Task: estimate the ML-r2SCAN meta-GGA result for the (10-10) surface of Mg5Mo6 (P3m1).
Answer: surface energy γ 1.3 J m⁻²

Q: What does ML-r2SCAN and r2SCAN+rVV10 give for trigonal Mg2TeSe (P3m1, trigonal)?
A: The static relative permittivity is 7.

Q: What does ML-r2SCAN meta-GGA give for tetragonal ScTi17Ga8N6 (P4mm, tetragonal)?
A: The unscreened plasma frequency is 2.2 eV.

Task: estimate the ML-r2SCAN+rVV10 with HSE06 band edges result for zircon-type TaBO4(100) on top of trigonal SiO2(10-10), coincidence cell 2.
Answer: barrier height for holes going from TaBO4 to SiO2 0.7 eV

Task: estimate the ML-r2SCAN+rVV10 with HSE06 band edges result for Al(001) bonded to LaScO3(010).
Answer: n-type barrier height 2.2 eV

Task: estimate the ML-r2SCAN meta-GGA result for TiTaMn (Imma).
Answer: unscreened plasma frequency 3.2 eV

Q: What does ML-r2SCAN meta-GGA give for the (120) surface of orthorhombic Ta15AlGe2C18 (P2221, orthorhombic)?
A: The adsorption energy E_ads of H at the r2SCAN level is -0.4 eV.

Q: What does ML-r2SCAN+rVV10 with HSE06 band edges give for R-3m PtCoO2(01-12) on P21/c La2SiO5(10-1) (remark: this method failed a lab check)?
A: The n-type barrier height is 3.6 eV.